1. Sr3Si2As4 [C2/c], C on As's site, in the growth that favours it most: ML-r2SCAN+rVV10 with HSE06 band edges (remark: further charges may be stable) formation energy with Fermi level in mid gap 2.69 eV
2. orthorhombic TiSi3O8 [Immm], Si interstitial, at the chemical potential limit most favorable to the defect: ML-r2SCAN with HSE06 band edges (remark: further charges may be stable) formation energy with Fermi level in mid gap 1.44 eV
3. InAlTe3 [Cc], Sb on Te's site, in the growth that favours it most: ML-r2SCAN+rVV10 with HSE06 band edges (remark: further charges may be stable) formation energy with Fermi level in mid gap 0.72 eV
4. orthorhombic Ca3MgSe4 [Cmmm], antisite Ca on the Mg sublattice, at the chemical potential limit most favorable to the defect: ML-r2SCAN+rVV10 with HSE06 band edges (remark: further charges may be stable) formation energy with Fermi level in mid gap -0.08 eV
5. cubic gallium(III) phosphide [F-43m], As replacing P: an ML model of the study of a defect (r2SCAN, against HSE06's band edges) (remark: further charges may be stable) defect's formation energy in mid-gap, under the growth that favours it 0.07 eV
6. tetragonal ordered CdSe0.5S0.5 [P-4m2], antisite S on the Cd sublattice, at the chemical potential limit most favorable to the defect: ML-r2SCAN with HSE06 band edges (remark: further charges may be stable) formation energy with Fermi level in mid gap 2.10 eV
7. tetragonal Sr2GaO3Br [P4/nmm], Cl replacing O, at the chemical potential limit most favorable to the defect: ML-r2SCAN with HSE06 band edges (remark: further charges may be stable) formation energy with Fermi level in mid gap 1.31 eV
8. monoclinic BiIn2AlS6 [C2/c], vacant Bi site, at the chemical potential limit most favorable to the defect: ML-r2SCAN+rVV10 with HSE06 band edges (remark: further charges may be stable) formation energy with Fermi level in mid gap 1.36 eV
9. CdSnAsP [Cc], O on As's site, in the growth that favours it most: ML-r2SCAN+rVV10 with HSE06 band edges (remark: further charges may be stable) formation energy with Fermi level in mid gap 1.73 eV
10. monoclinic Cs2Tl3F5 [C2/m], antisite Cs on the F sublattice, at the chemical potential limit most favorable to the defect: ML-r2SCAN+rVV10 with HSE06 band edges (remark: further charges may be stable) formation energy with Fermi level in mid gap 2.53 eV
11. monoclinic K2Tl2CdF6 [C2/m], Tl interstitial, at the chemical potential limit most favorable to the defect: ML-r2SCAN with HSE06 band edges (remark: further charges may be stable) formation energy with Fermi level in mid gap 1.19 eV
12. ZnSb2O6 [P42/mnm], Li on Zn's site, in the growth that favours it most: ML-r2SCAN with HSE06 band edges (remark: further charges may be stable) formation energy with Fermi level in mid gap 1.37 eV
13. hexagonal La3CuSiS7 [P6_3], Cl replacing S, at the chemical potential limit most favorable to the defect: ML-r2SCAN with HSE06 band edges (remark: further charges may be stable) formation energy with Fermi level in mid gap 0.42 eV
14. orthorhombic K2AgSb [Cmcm], O replacing Sb, at the chemical potential limit most favorable to the defect: ML-r2SCAN+rVV10 with HSE06 band edges (remark: further charges may be stable) formation energy with Fermi level in mid gap 2.16 eV
15. triclinic scandium sesquisulfide [P-1], P replacing S, at the chemical potential limit most favorable to the defect: ML-r2SCAN with HSE06 band edges (remark: further charges may be stable) formation energy with Fermi level in mid gap 1.31 eV
16. MgZnSe2 [P-4m2], As on Se's site: an ML model of the study of a defect (r2SCAN+rVV10, against HSE06's band edges) (remark: further charges may be stable) defect's formation energy in mid-gap, under the growth that favours it 1.07 eV
17. Cu2ZnGeS4 [Pmn21], Tb on Zn's site, in the growth that favours it most: ML-r2SCAN with HSE06 band edges (remark: further charges may be stable) formation energy with Fermi level in mid gap 1.70 eV
18. SrO [Fm-3m], La on Sr's site, in the growth that favours it most: ML-r2SCAN with HSE06 band edges (remark: further charges may be stable) formation energy with Fermi level in mid gap -1.66 eV
19. triclinic Rb2Ni(H2P2O7)2·2H2O [P-1], Ni interstitial, at the chemical potential limit most favorable to the defect: ML-r2SCAN with HSE06 band edges (remark: further charges may be stable) formation energy with Fermi level in mid gap 2.93 eV
20. monoclinic barium titanium oxide [C2/c], interstitial H, at the chemical potential limit most favorable to the defect: ML-r2SCAN with HSE06 band edges (remark: further charges may be stable) formation energy with Fermi level in mid gap 0.51 eV
21. orthorhombic Lu2W2O9 [Cmc2_1], Hf replacing Lu, at the chemical potential limit most favorable to the defect: ML-r2SCAN with HSE06 band edges (remark: further charges may be stable) formation energy with Fermi level in mid gap -1.07 eV
22. Ag3Sn2Ge3P6 [I-43m], Te on P's site, in the growth that favours it most: ML-r2SCAN with HSE06 band edges (remark: further charges may be stable) formation energy with Fermi level in mid gap 1.40 eV
23. orthorhombic BaB2Se6 [Cmce], vacant Se site, at the chemical potential limit most favorable to the defect: ML-r2SCAN with HSE06 band edges (remark: further charges may be stable) formation energy with Fermi level in mid gap 0.82 eV
24. orthorhombic InAl2Sb3 [Cmc2_1], interstitial Li: an ML model of the study of a defect (r2SCAN+rVV10, against HSE06's band edges) (remark: further charges may be stable) defect's formation energy in mid-gap, under the growth that favours it 0.69 eV